SrPdBi in No. 62, (211) slab | ML-DFT (PBEsol) | WF 3.4 eV
FeCuSb2N2O10 in No. 14, (013) slab | ML-r2SCAN+U+rVV10 | specific surface energy 0.4 J m-2
InGe18Sb3As3 in No. 162 | ML-r2SCAN meta-GGA | G 24 GPa
amorphous Fe42Ta35Hf23 oxide | ML-r2SCAN with HSE06's shift (remark: a learned potential made the glass; this method failed a lab check) | predicted Tauc band gap 4.3 eV
K3BiO3 in No. 198 | ML-r2SCAN, quasi-harmonic to first order | mean linear thermal expansion coefficient at room temperature from r2SCAN 25 ppm/K
hexagonal NbSe2 (0001)/orthorhombic YAlO3 (001) interface | ML-r2SCAN+rVV10 (remark: this method failed a lab check) | interfacial work of separation 0.5 J m-2
amorphous Al38Sb38Mg24 oxide | ML-r2SCAN meta-GGA (remark: a learned potential made the glass) | predicted band gap including tail states 3.1 eV
KNaCuP in P21/m, (31-1) surface | ML-RPBE | RPBE-calculated hydrogen adsorption energy ΔE_H* 0.3 eV
Ba2AlNbO6 in No. 225 | ML-r2SCAN meta-GGA | m_h* 2.0 mₑ
cubic Ag2O (110)/monoclinic As2Se3 (010) heterostructure | ML-r2SCAN+rVV10 with HSE06 band edges | valence band offset of Ag2O with respect to As2Se3 0.5 eV
TiTa4Nb4 in No. 139, (112) slab | ML-RPBE | RPBE-calculated sulfur adsorption energy ΔE_S* -3.2 eV
amorphous Fe62Hf24Si14 oxide | ML-r2SCAN with HSE06's shift (remark: a learned potential made the glass; this method failed a lab check) | predicted Tauc band gap 4.2 eV
TiSi2-type RuAl2, carbon substituting for aluminum (CAl), under the most favorable growth conditions for the defect | ML-r2SCAN with HSE06 band edges (remark: further charges may be stable) | midgap formation energy 3.8 eV
SrZrSi3O9 in P-6c2, Cu on Si's site, in the growth that favours it most | ML-r2SCAN with HSE06 band edges (remark: further charges may be stable) | midgap formation energy 2.1 eV
BaAlSnCl in No. 156, vacancy on the chlorine sublattice (VCl) | ML-DD-RSH-CAM (remark: further charges may be stable) | charge-state transition level (+/0) referenced to the VBM 0.9 eV
Cs3Nb2CuSnBr12 in P63/mmc | ML-r2SCAN+rVV10 | conduction-band effective mass 5 mₑ
glassy Si0.93Ti0.07O1.714N0.19 | ML-r2SCAN meta-GGA (remark: a learned potential made the glass) | energy of formation -2.7 eV atom⁻¹
MgCa2O3 in No. 119, temperature: 300 | ML-r2SCAN meta-GGA | r2SCAN-BTE orientationally averaged lattice thermal conductivity at room temperature in the isotopically pure limit 14 W/m·K
Ca3YIn3Ag4 in C2, Y migration by the vacancy mechanism, path: the easiest | ML-r2SCAN on a learned potential's paths | migration energy ΔE_m 1.5 eV
In2UMnO8 in No. 65 | ML-r2SCAN+U | m_h* 2.1 mₑ
W4RhGe in P4/mmm, (110) surface | ML-r2SCAN meta-GGA | WF 4.7 eV
Nb2Zr8NiSb5 in No. 97 | ML-r2SCAN meta-GGA | predicted electronic band gap 0.0 eV
Hg2Cu2SeO6 in No. 12 | ML-r2SCAN and HSE06 | clamped-ion dielectric permittivity ε(∞) 4.9
KBa3Sn2TaO10 in No. 107 | ML-r2SCAN meta-GGA | conduction-band effective mass 0.4 mₑ